| crystal | symmetry | system | method | remark | ionization potential [eV] |
|---|---|---|---|---|---|
| K6Ge2O7 | P21/c | (001) surface plane, from the bulk band edges | ML-r²SCAN | - | 3.95 |
| lanthanum trifluoride | R-3c | (01-12) surface plane, from the bulk band edges | ML-r²SCAN | - | 8.85 |
| NiFeO(NbO4) | Pnma | (210) surface plane, from the bulk band edges | ML-HSE06 | - | 7.67 |
| Be2Sn3O9 | P21 | (20-1) surface plane, from the bulk band edges | ML-HSE06 | - | 8.46 |
| CdReO4Cl | C2/m | (11-1) surface plane, from the bulk band edges | ML-r²SCAN | - | 8.30 |
| Bi8MoAs7S24 | P1 | (011) surface plane, from the bulk band edges | ML-r2SCAN+rVV10 | - | 5.43 |
| SrMgGeAs2 | Cmc21 | (100) surface plane, from the bulk band edges | ML-r2SCAN+rVV10 | - | 4.10 |
| TbTiO3Cl | C2/m | (10-1) surface plane, from the bulk band edges | ML-r2SCAN+rVV10 | 4f levels left out | 7.52 |